Estimates, from a fitted model

# ML-estimated bulk modulus B [GPa]; ML-estimated Debye temperature [K]; ML-estimated Young modulus [GPa]
NbI<sub>2</sub> is 21.4 141 32
Ti<sub>7</sub>Se<sub>12</sub> is 46.3 259 70
I(MnB<sub>3</sub>)<sub>4</sub> is 158 712 300
Ti(TeO<sub>4</sub>)<sub>2</sub> is 99 493 190
TiPRh is 205 493 270
Zn<sub>0.04</sub>Cd<sub>0.96</sub>Ga<sub>2</sub>Se<sub>4</sub> is 42.2 228 56
SrGa4S7 is 44.5 287 60
Fe<sub>0.97</sub>Gd<sub>0.03</sub>Se is 32.3 204 50
In<sub>0.25</sub>Al<sub>0.75</sub> is 66 279 52
Ba<sub>4</sub>MoN<sub>4</sub>O is 58 230 65
Sm<sub>2</sub>Hf<sub>2</sub>O<sub>7</sub> is 175 459 240
Co<sub>1.2</sub>Cu<sub>1.8</sub>N<sub>0.98</sub>O<sub>0.05</sub> is 167 348 160
Al<sub>2.01</sub>SiO<sub>4.43</sub>F<sub>1.58</sub>H<sub>0.42</sub> is 154 813 250
V3Cl is 136 415 150
La<sub>4</sub>Zn<sub>3</sub>CP<sub>6</sub>N<sub>17</sub> is 129 497 170
Mg2Ge0.28Si0.72 is 54 541 110
Au<sub>2</sub>NB is 89 180 75
CeNi<sub>3</sub>C is 141 297 150
Pt<sub>0.99</sub>Pd<sub>0.064</sub>Sr<sub>0.016</sub>Se<sub>2</sub> is 51 202 70
Tb<sub>0.97</sub>Dy<sub>0.03</sub>B<sub>5.9</sub> is 168 634 210
TbP<sub>2</sub>H<sub>2</sub>CO<sub>6</sub> is 48.7 361 59
AsWOCl<sub>9</sub> is 9.8 147 15
SnMo<sub>5</sub>C<sub>2</sub> is 245 412 270
KSe<sub>3</sub> is 15.7 171 24